Estimates from a network trained on simulations (not calculations):

| Compound | Space group | Method | Remark | Result |
|---|---|---|---|---|
| Sr2Pd3ZnSi4 | P-4m2, #115 | ML-r2SCAN | - | bulk modulus (K) 98 GPa |
| CuZnF5 | P21/c | ML-r2SCAN+D4 | - | theoretical density 4.6 g/cc |
| CoTh2Sb3 | Immm, #71 | ML-r2SCAN | - | net magnetization 0.00 μB/atom |
| Cu4Ir3 | R-3m | ML-r2SCAN | - | maximum magnetic moment on an individual atom 0.35 μB |
| NiGa/Si(001), with interfacial Sb | - | ML-r2SCAN with HSE06 band edges | this method failed a lab check | hole barrier height 0.7 eV |
| ZrIn2Re3SiAu5 | Pmmm, #47 | ML-r2SCAN | - | second-order elastic constant C11 237 GPa |
| K2Na2SeS | P4mm | ML-r2SCAN+rVV10 | - | F_vib(100 K) 21 meV atom⁻¹ |
| Ca4CoSn8 | Pmm2, #25 | ML-r2SCAN | - | mean atomic volume 27 Å3/atom |